MnRh4Ge2 in R-3m, neutral Ge vacancy, Ge-rich by ML-DFT-r2SCAN -> formation energy 3.34 eV
Ba6 Mg23 in Fm-3m, No. 225, neutral Ba vacancy, Ba-rich limit by ML-DFT-r2SCAN -> formation energy 1.79 eV
Ag1 Cu4 Y1 in F-43m, No. 216, neutral Cu vacancy, Cu-rich limit by ML-DFT-r2SCAN -> formation energy 1.07 eV
Ba2 Mn2 S5 in C2/m, No. 12, neutral S vacancy, S-rich limit by ML-r²SCAN+rVV10 -> formation energy 0.93 eV